Estimates from a network trained on simulations for materials that may not exist (not calculations):

ML-r2SCAN run on a-Hf0.8Zr0.12Ti0.08O2 (remark: a learned potential made the glass) finished: ε_s = 20
ML-r2SCAN run on amorphous tantalum silicon oxynitride (Si/(Ta+Si) = 0.3, N/(N+O) = 0.22) (remark: a learned potential made the glass) finished: ε_s = 15
ML-r2SCAN run on a-Ta0.75Hf0.25O2.375 (remark: a learned potential made the glass) finished: ε_s = 18
ML-r2SCAN run on a-Al0.65Zr0.35O1.675 (remark: a learned potential made the glass) finished: ε_s = 14
ML-r2SCAN run on a-Si0.57Ca0.36Zr0.07O1.64 (remark: a learned potential made the glass) finished: ε_s = 8
ML-r2SCAN run on amorphous Y48Ag30Al22 oxide (remark: a learned potential made the glass) finished: ε_s = 16
ML-r2SCAN run on a-Ta0.44Ti0.29Ga0.27O2.085 (remark: a learned potential made the glass) finished: ε_s = 18
ML-r2SCAN run on a-Al0.33Hf0.32Ti0.31Zr0.04O1.835 (remark: a learned potential made the glass) finished: ε_s = 18
ML-r2SCAN run on a-Y0.36Hf0.23La0.22Zr0.19O1.71 (remark: a learned potential made the glass) finished: ε_s = 22
ML-r2SCAN run on a-Hf0.43Ta0.36Y0.21O2.075 (remark: a learned potential made the glass) finished: ε_s = 19
ML-r2SCAN run on amorphous silicon magnesium oxynitride (Mg/(Si+Mg) = 0.32, N/(N+O) = 0.19) (remark: a learned potential made the glass) finished: ε_s = 6.8
ML-r2SCAN run on amorphous aluminum silicon hafnium oxynitride (Si/(Al+Si+Hf) = 0.33, Hf/(Al+Si+Hf) = 0.32, N/(N+O) = 0.15) (remark: a learned potential made the glass) finished: ε_s = 10
ML-r2SCAN run on a-Zr0.48Ti0.22Si0.22Nb0.08O2.04 (remark: a learned potential made the glass) finished: ε_s = 18
ML-r2SCAN run on a-In0.53Sn0.33Ge0.14O1.735 (remark: a learned potential made the glass) finished: ε_s = 15
ML-r2SCAN run on a-B0.55Si0.24Na0.21O1.41 (remark: a learned potential made the glass) finished: ε_s = 4.7
ML-r2SCAN run on a-La0.58Si0.37Ti0.05O1.71 (remark: a learned potential made the glass) finished: ε_s = 17